Estimates, from a fitted model

Columns: ML-estimated formation energy [eV/atom]; ML-estimated atomic volume [Å³]; ML-estimated α_L [10⁻⁶/K]
RbGa2 (P63/mmc), -0.20 28.6 27
zirconium hafnium carbide (Zr₀.₇₅Hf₀.₂₅C₀.₉₉), -1.08 13.05 7.1
Ti0.5Zr0.5N0.56, -1.49 13.81 7.0
Cd3N2 (I4/mmm), 0.27 15.52 15
Fe2.76Ti0.24O4, -1.81 10.43 11
Cs3BeIn2I2Cl9, -1.65 34.1 32
copper chromium boride (Cu₀.₀₅Cr₀.₉₅B₄), -0.28 7.44 6.9
KMo3, 0.31 21.4 13
VTa2, -0.03 16.78 7.4
potassium tin fluoride (K₂SnF₆), -2.98 15.23 29
KCa3Cl6Br, -2.60 28.3 26
Sc₂Cu intermetallic (I4/mmm, tetragonal), -0.23 19.83 14
lead molybdenum oxide (Pb₂Mo₃O₈), -1.80 13.68 9
CrNa2, 0.22 29.8 39
barium gadolinium magnesium oxide (Ba₀.₁GdMg₀.₉O₂.₉₆₈), -3.33 12.11 11
Al₃Rh intermetallic, -0.67 15.03 12
MgGaCo₂ intermetallic (Fm3̄m, cubic), -0.19 12.87 13
samarium titanium niobium oxide (SmTiNbO₆), -3.35 12.49 7.5
CeGa, -0.65 26.1 13
Bi₀.₉₅Ge₀.₀₅Sb₀.₁₅, 0.00 33.2 15
rubidium thallium iodide (Rb₃TlI₄), -1.41 46.8 38
NiGeTe₃ (R3̄c, rhombohedral), -0.20 25.7 14
CuSeO₄ (P1̄, triclinic), -0.82 12.36 13
nickel copper oxide (Ni₀.₀₈Cu₀.₉₂O) (Fm3̄m, cubic), -0.81 10.20 10